Estimates, from a fitted model

Columns: ML-estimated thermal conductivity [W/(m K)]; ML-estimated Hill shear modulus [gigapascals]; ML-estimated bulk modulus [GPa]; ML-estimated Debye temperature [K]
Ba2RbBr5 | 0.65 10.1 20.1 160
LaRuSe2O | 1.55 34.8 90 230
I-43d Ca0.01Sr3.99As2.6 | 1.30 21.2 39.8 230
Zr2Ca3S7 | 1.73 32.2 65 340
sodium antimonite (NaSbO2) | 2.82 20.2 35.7 290
LiSr2SbS4 | 1.01 23.1 40.8 260
AgGa3K2Se6 | 0.71 13.7 27.7 190
Ba0.16Ca0.84F2 | 4.04 37.9 75 440
Al0.11In0.89As | 7.5 29.6 61 250
I-42d LiGa0.46In0.54Te2 | 2.80 12.2 29.7 180
Au3GeNbP7Sn2 | 1.77 40.7 91 270
ZnNa2F4 | 2.57 23.5 52 380
RbSbSeO6 | 2.84 31.7 55 320
Ca2AsN3 | 7.0 60 109 510
Mo8Nb4Ni | 22.1 95 247 400
SrCs3Br5 | 0.64 7.2 14.1 130